Surrogate-model predictions

Within estimated r2SCAN+rVV10, Fm-3m PbTe(100) on Fm-3m CdO(100) is found to have a work of separation per unit area of 0.69 J/m^2.
Within estimated r2SCAN+rVV10, a Sb(0001)/CrSb(0001) stack is found to have a work of separation per unit area of 1.8 J/m^2.
Within estimated r2SCAN+rVV10, an YbHg(111)/Ag2SO4(001) stack (remark: this method failed a lab check: work of separation) is found to have a work of separation per unit area of 1.85 J/m^2.
Within estimated r2SCAN+rVV10, a LiRhO2(10-14)/RbMnF3(100) stack is found to have a work of separation per unit area of 1.75 J/m^2.